Values estimated by a neural network for real and hypothetical materials.

Formula & Symmetry & Case & Theory & Remark & Result \\
\hline
Lu₁₂MnTa₃O₂₈ & C2, no. 5 & at 300 K & ML-r²SCAN & - & monoisotopic lattice thermal conductivity 3.8 W m-1 K-1 \\
TiPt₃/α-Ga₂O₃(0001) & - & - & ML-r²SCAN & - & γ_int 0.45 J m-2 \\
NaTaO₃ (sodium metatantalate) & Pc, no. 7 & - & ML-r²SCAN & - & ion-clamped dielectric constant 4.57 \\
Sn₂P₂Se₆ (tin hexaselenohypodiphosphate) & P2₁/c, no. 14 & N(Se) defect, in the growth that favours it most & ML-r²SCAN+rVV10 with HSE06 band edges & further charges may be stable & energy of defect formation with the Fermi level at the gap centre 1.65 eV \\
CaRh₄Br₁₂ & Im3̄, no. 204 & - & ML-r²SCAN & - & predicted band gap E_g 0.07 eV \\
C₁₄H₆N₄O₇ & P2₁, no. 4 & - & ML-HSE06 & - & predicted band gap E_g 2.59 eV \\
Ag2GaAlTe4 & I-4 & Mg on Al's site & ML-r²SCAN+rVV10 with HSE06 band edges & further charges may be stable & charge-state transition level (0/-) referenced to the VBM 0.04 eV \\
Ga₅Se₄₉S₄₆ glass (at.%) & - & - & an ML model of a learned potential & - & mass per unit volume 3.21 g/cm3 \\
TmMnGe & Pnma, no. 62 & - & ML-r²SCAN, quasi-harmonic to first order & - & average linear CTE at 300 K (r2SCAN) 12.1 ppm/K \\
NiNbN2 & R-3m & - & ML-r²SCAN & - & plasma energy 3.72 eV \\
SnCN₂ & Pnnm, no. 58 & - & ML-r²SCAN+rVV10 & - & predicted band gap E_g 1.54 eV \\
Ag₂CdGeTe₄ & I4̄2m, no. 121 & - & ML-G0W0 with spin-orbit coupling & - & predicted band gap E_g 0.44 eV \\
amorphous As73Sr27 oxide & - & - & ML-r²SCAN & a learned potential made the glass & formation energy per atom -2.17 eV per atom \\
GaAlSiO₄ & P6₃, no. 173 & - & ML-r²SCAN & - & CBM effective mass 1.10 m_0 \\
CeZn₃As₃ & Ama2, no. 40 & - & ML-r²SCAN & - & E_form -0.68 eV per atom \\
Sc3Rh2Ag2 & I4/mmm & (110) surface & ML-r²SCAN & - & surface energy per unit area 1.38 J m-2 \\
Li₂YAlS₄ & I4̄2m, no. 121 & F(S) defect & ML-HSE06 & further charges may be stable & charge-state transition level (0/-) referenced to the VBM 3.29 eV \\
Dy₃CuGeSe₇ & P6₃, no. 173 & Zr(Dy) defect & ML-HSE06 & further charges may be stable; 4f levels left out & charge-state transition level (+/0) referenced to the VBM 1.62 eV \\
1L HfS₂/Rh(111) interface & - & - & ML-r²SCAN+rVV10 & - & unrelaxed separation energy per unit area 1.64 J m-2 \\
Cu4(SeO4)Te & P213 & (100) surface & ML-r²SCAN & - & valence band maximum below the vacuum level 5.45 eV \\
ZnSnP₂(100) [I4̄2d]/PbF₄(001) [I4/mmm] & - & - & ML-r²SCAN+rVV10 & this method failed a lab check & ideal work of separation 2.52 J m-2 \\
Sr3Ti2Hf(BO3)6 & P2 & - & ML-HSE06, on the structure from r²SCAN & - & optical dielectric constant ε_∞ calculated with HSE06 3.24 \\
SrCaGe₂Se₄ & R3, no. 146 & - & ML-r²SCAN+rVV10 & - & CBM effective mass 0.47 m_0 \\
crystalline TiN on amorphous HfSiO4 with 2 O/nm² between them & - & - & ML-r²SCAN & a learned potential made the glass; this method failed a lab check & effective work function 4.74 eV \\